Surrogate-model predictions for materials that may not exist.

| crystal | symmetry | case | theory | remark | result |
|---|---|---|---|---|---|
| calcium telluride (100) [Fm$\bar{3}$m]/rhodium trifluoride (01$\bar{1}$2) [R$\bar{3}$c] interface | - | - | ML-r2SCAN+rVV10 | this method failed a lab check | interface separation energy 1.5 J m-2 |
| amorphous SiO$_2$/HfO$_2$ with a mixed-oxide dipole layer (75% Tb, 25% Gd) | - | - | ML-r2SCAN meta-GGA | a learned potential made the glass; this method failed a lab check; the HfO2 is largely crystalline | threshold voltage shift -0.42 V |
| a-Ti$_{23.3}$Ta$_{8.6}$O$_{68.1}$ | - | - | ML-r2SCAN meta-GGA | a learned potential made the glass | ε(0) 27 |
| interface of LaAl$_{0.75}$In$_{0.25}$O$_3$ with K$_{0.5}$Na$_{0.5}$SbO$_3$ on CaZr$_{0.5}$Ge$_{0.5}$O$_3$(001) | - | - | an ML model of a dielectric-dependent hybrid + spin-orbit coupling | this method failed a lab check | valence band lineup (LaAl$_{0.75}$In$_{0.25}$O$_3$ measured from K$_{0.5}$Na$_{0.5}$SbO$_3$) 0.7 eV |
| crystalline Mo$_3$NbC$_4$–hafnium oxide interface | - | - | ML-r2SCAN meta-GGA | a learned potential made the glass | unrelaxed work of adhesion 1.3 J m-2 |
| crystalline IrC–hafnium oxide interface | - | - | ML-r2SCAN meta-GGA | a learned potential made the glass | unrelaxed work of adhesion 1.9 J m-2 |
| ZnGa$_2$Te$_2$S$_2$ | C2, #5 | - | ML-r2SCAN+rVV10 | - | m$_h$* 0.5 m₀ |
| amorphous As73Sc27 oxide | - | - | ML-r2SCAN meta-GGA | a learned potential made the glass | formation energy per atom -2.3 eV/atom |
| MgCdTe$_2$ | R3m, #160 | single Cd ↔ Mg site swap, charge: 0 | ML-r2SCAN+rVV10 | - | E$_f$ (close antisite pair) 0.0 eV |
| amorphous germanium-arsenic-tellurium-selenium (13 at.% Ge, 46 at.% As, 10 at.% Te and 31 at.% Se) | - | - | ML-r2SCAN+D3 | a learned potential made the glass | formation energy per atom 0.0 eV/atom |
| CdInGaTe$_4$ | I$\bar{4}$, #82 | - | ML-HSE06 with spin-orbit coupling | - | predicted energy band gap 1.6 eV |
| ScRuP | P2$_1$3, #198 | - | ML-r2SCAN meta-GGA | - | plasma frequency ω$_p$ 1.8 eV |
| HfCd$_2$Sn$_5$O$_{14}$ | P2$_1$/c, #14 | - | ML-r2SCAN meta-GGA | - | bulk modulus B$_0$ 184 GPa |
| a-P$_{20.8}$Sc$_{5.8}$Si$_{5.4}$O$_{61.2}$N$_{6.8}$ | - | - | ML-r2SCAN+rVV10 | a learned potential made the glass | elastic modulus 68 GPa |
| Co$_2$CuGe$_2$ | Pmma, #51 | (011) surface | ML-r2SCAN meta-GGA | - | surface energy γ 1.6 J m-2 |
| Y$_4$AgTe$_2$Se | P2/m, #10 | (110) surface | an ML model of the study of adsorption in HSE06 (starting from r2SCAN's structures) | - | adsorption energy E$_{ads}$ of C at the HSE06 level 2.5 eV |